Surrogate-model predictions

According to ML-r2SCAN+rVV10, Fd-3m SrPd2(111) on Pm-3m PbTiO3(110) (remark: this method failed a lab check: work of separation) has a work of separation of 1.56 J/m².
At the ML-r2SCAN+rVV10 level, the Ca (111) [Fm-3m]/V2AlC (10-10) [P6_3/mmc] interface shows a work of separation of 1.77 J/m².